# Approximate values from a learned model for known or invented materials

We ran ML-r2SCAN on Sc₆SSb (space group P6̄m2) and found that its minimum unscreened plasma energy over polarizations is 1.73 eV.
We ran ML-r2SCAN on Ba₁₂Sr₃MgF₃₂ (space group I4/mmm) and found that its me* in the ab plane is 0.60 m_e.
When ScBiSe₂O (space group P2₁/m) (at 300 K) is calculated with ML-r²SCAN+rVV10, the CV per unit volume is 1.68 MJ/(m³ K).
We ran ML-r2SCAN on ZnZrGe₃O₉ (space group P6̄c2) and found that its max. polar LO freq. is 927 cm⁻¹.
We ran ML-r²SCAN + spin-orbit coupling on C₃H₄ClCdN₃S (space group P2₁/c) and found that its valence-band spin splitting is 0.00 meV.
When Mg2HgCdSe4 (space group I-42m) is calculated with ML-r²SCAN and r²SCAN+rVV10, the ionic contribution to the dielectric constant is 4.12.
When Sr₂AgGeN (space group P2₁/m) is calculated with ML-r2SCAN, the CIE L* is 66.0.
We ran ML-r2SCAN on MnVTe₂ (space group P4̄m2) and found that its lowest-energy plasmon is 15.2 eV.
We ran ML-r2SCAN on PtCu2Mg3 (space group Amm2) and found that its transverse contraction ratio is 0.328.
When Os₂Ru₁₄PtRh₇ (space group Cm) is calculated with ML-r2SCAN, the d ln M/d ln V is 8.43.
When Ca₃Al₃SbSi₂O₁₄ (space group P321) is calculated with ML-r2SCAN, the width of the largest phonon bandgap is 62 cm⁻¹.
When Zn₂Bi₂Se₅ (space group R3m) is calculated with ML-r²SCAN+rVV10, the magnetization M is 0.000 Bohr magnetons per atom.
When BiIn₂CrO₆ (space group R3) is calculated with ML-r²SCAN+U, the volume per atom is 12.8 Å³ per atom.
When K₂ZnGe₂O₆ (space group C222₁) is calculated with ML-r²SCAN shifted to the HSE06 gap, the birefringence at 589 nm is 0.0203.
When Mg₄AgIn₇ (space group C2/m) is calculated with ML-r2SCAN, the ε′(633 nm) is -35.7.
We ran ML-r2SCAN on CaFe₁₁Zn (space group C2/m) and found that its imaginary part of the interband dielectric function at 1 eV is 34.8.
We ran ML-r2SCAN on InCu₅Ge₇ (space group Imm2) and found that its imaginary part of the interband dielectric function at 2 eV is 27.2.
We ran ML-r²SCAN+rVV10 with HSE06 band edges on monoclinic Hf₂Te(100)/tetragonal Ba₂ZrO₄(001) (remark: this method failed a lab check) and found that its p-type Schottky barrier is 3.91 eV.
When CaNi8Ge2Ru2Pt (space group I4/mmm) is calculated with ML-r2SCAN, the mean sound speed is 3.21 km s⁻¹.
When Gd3Cr5BiSbS8O12 (space group P21/c) is calculated with ML-r²SCAN+U shifted to the HSE06 gap, the photon energy hν at the 1 per micron onset of direct absorption is 1.77 eV.
When Na₄(NO₄)(OH) (space group P3̄m1) is calculated with ML-HSE06, the estimated Eg (direct) is 3.72 eV.
When Na4Mn5O12 (space group C2/c) is calculated with ML-r2SCAN, the cohesive energy of the solid is 4.66 eV/atom.
We ran ML-r2SCAN on La₄Zn₄CuNiAu₄ (space group P4̄m2) and found that its magnetization M is 0.001 Bohr magnetons per atom.